Compound  Symmetry  Method  E_coh per atom [eV per atom]
orthorhombic RaIn4Ga2SiP8  Cmc21  ML-r2SCAN+rVV10  3.7
orthorhombic Li3MgCd2Sn2SbO11  Ama2  ML-DFT (r2SCAN)  4.4